# Properties predicted by machine learning for real and hypothetical materials

compound & space group & functional & estimated band gap [eV] \\
\hline
tetragonal intermetallic RhNiAg & P4/nmm & ML-HSE06 & 0.00 \\
orthorhombic niobium molybdenum fluoride (NbMoF$_8$) & Cmmm & ML-HSE06 & 2.29 \\